Formula & Symmetry & Functional & Stiffness coefficient c66 [GPa] \\
\hline
C₁₀H₁₅CaClO₉P₂ & P1̄, No. 2 & ML-r2SCAN+rVV10 & 10 \\
Ca₂Ni₃RhP₄ & P4̄m2, No. 115 & ML-r2SCAN meta-GGA & 43 \\